ML estimates for real and hypothetical materials:

Calculations on ZnSc₂PbO₆ [R3] with ML-r²SCANh yield an electronic permittivity of 4.63.
With ML-r²SCAN and HSE06, we obtain for MgGaSe₂(Se₂) [P1̄] an electronic permittivity of 6.23.
With ML-B3LYP, we obtain for KTaS₃ [Pm3̄m] an electronic permittivity of 10.0.
Calculations on dimolybdenum trioxide (Mo₂O₃) [Pbca] with ML-DFT-HSE06 yield an electronic permittivity of 8.2.
With ML-DFT-r2SCAN, we obtain for Li₂Mo₂As₂Se₉O₃ [P1̄] an electronic permittivity by r2SCAN of 6.50.
With ML-DFT-r2SCAN, we obtain for HgInGaO₄ [Imma] an electronic permittivity by r2SCAN of 5.10.
Calculations on ZnCaO2 [R-3m] with ML-DFT-HSE06 yield an electronic permittivity of 3.50.
With ML-DFT-HSE06, we obtain for MgIn₂SnO₆ [R3] an electronic permittivity of 3.85.
Calculations on Mn5SnO8 [C2] with ML-DFT-HSE06 yield an electronic permittivity of 4.78.
Calculations on Cd2ScSbO6 [R3] with ML-DFT-r2SCAN yield an electronic permittivity by r2SCAN of 4.38.
Calculations on Ac₂Nd₃Se₂Cl₂F₉ [Cmcm] with ML-r²SCAN and r²SCAN+rVV10 yield an electronic permittivity of 3.73.
With ML-DFT-r2SCAN, we obtain for indium(III) hydride (InH₃) [Pnma] an electronic permittivity of 4.74.
Calculations on LaFeTeO₆ [P3̄1c] with ML-DFT-r2SCAN yield an electronic permittivity by r2SCAN of 4.18.
With ML-DFT-r2SCAN, we obtain for K3Y2ScS6 [C2/m] an electronic permittivity of 4.65.
With ML-r²SCAN and r²SCAN+rVV10, we obtain for germanium disulphide (GeS₂) [Ibam] an electronic permittivity of 4.50.
Calculations on In2Ge2O7 [P21/c] with ML-DFT-r2SCAN yield an electronic permittivity by r2SCAN of 3.60.
Calculations on calcium dichloride (CaCl₂) [Pnnm] with ML-r²SCAN and r²SCAN+rVV10 yield an electronic permittivity of 2.69.
Calculations on Nd(CN₂)F [Cmcm] with ML-DFT-r2SCAN yield an electronic permittivity of 4.00.
With ML-r²SCAN+U and HSE06, we obtain for barium manganese tetrafluoride (BaMnF₄) [I4₁/a] an electronic permittivity of 2.21.
Calculations on BaLi₂FeIrO₇ [C222] with ML-r²SCAN+U and PBEsol+U yield an electronic permittivity of 9.8.
Calculations on CdScON [Pca2₁] with ML-DFT-r2SCAN yield an electronic permittivity by r2SCAN of 5.34.
Calculations on SrAg₂GeSeS₃ [P1] with ML-r²SCAN and r²SCAN+rVV10 yield an electronic permittivity of 6.47.
With ML-DFT-HSE06, we obtain for Ca₃Ta₅Cr₂O₁₅ [Cmce] an electronic permittivity of 5.25.
With ML-HSE06, on the structure from r²SCAN, we obtain for Ni2SiO4 [P63mc] an electronic permittivity of 3.67.
With ML-DFT-r2SCAN, we obtain for RuGe4P4 [P1] an electronic permittivity by r2SCAN of 15.4.
With ML-DFT-HSE06, we obtain for tetrachloroplumbane (PbCl₄) [I4/mmm] an electronic permittivity of 3.71.
With ML-DFT-HSE06, we obtain for mercury(II) chromate (HgCrO₄) [Pnma] an electronic permittivity of 4.26.
With ML-HSE06, on the structure from r²SCAN+U, we obtain for SnNi₄O₈ [R3̄m] an electronic permittivity of 6.16.
Calculations on GdEr₂In₂B₃O₁₂ [P1̄] with ML-DFT-r2SCAN yield an electronic permittivity by r2SCAN of 3.68.
With ML-DFT-HSE06, we obtain for beta-trilithium vanadate an electronic permittivity of 2.96.
Calculations on Sr4Zr7Mn2Te2O28 [R-3] with ML-PBE0 yield an electronic permittivity of 3.88.
Calculations on bismuth sulphide (Bi₂S₃) [Pnma] with ML-DFT-r2SCAN yield an electronic permittivity by r2SCAN of 11.6.